# Neural-network predictions

When the SrAs₂O₆ (10-11) surface in P-31m (from the bulk band edges) is calculated with ML-HSE06, the ionization energy is 8.9 eV.
We ran ML-r²SCAN+rVV10 on GeSb2O7 in Pnma and found that its electron effective mass is 0.27 electron masses.
When Fm-3m cesium hydride (100) covered by I4/mmm K₂HgO₂(001) is calculated with ML-r²SCAN+rVV10 (remark: this method failed a lab check), the work of separation is 0.3 J/m².
When the (100) surface of Li2Cr2O7 in Fdd2 is calculated with ML-PBEsol, the ionization energy is 7.9 eV.
When TmBeGd₅O₁₀ in P2₁/c is calculated with ML-r2SCAN, the bulk modulus is 147 GPa.
We ran ML-r2SCAN on the Ca₁₀CuB₅N₁₂ (001) surface in I-42m and found that its ionization energy is 2.5 eV.
We ran ML-r2SCAN on the (101) surface of SrCa4Pd in Immm and found that its surface energy is 0.5 J/m².
When Cs₂OsRuC₃N₆O₃ in Aem2 is calculated with ML-r²SCAN+rVV10, the predicted band gap is 1.9 eV.
We ran ML-HSE06 on a learned potential's paths on zinc diffusing interstitially in ZnHfN₂ in I-42d (ion charge: 2, path: the easiest) and found that its migration barrier is 0.5 eV.
When CaSiTeO₆ in P6₃22 is calculated with ML-r²SCAN+rVV10, the bulk modulus is 135 GPa.
We ran ML-r2SCAN on the AgGeBaCS₄ (010) surface in Pc and found that its ionization energy is 5.3 eV.
When glassy Sb–C–Se (18 at.% Sb, 23 at.% C and 59 at.% Se) is calculated with ML-r²SCAN+rVV10 (remark: a learned potential made the glass), the Young's modulus is 19 GPa.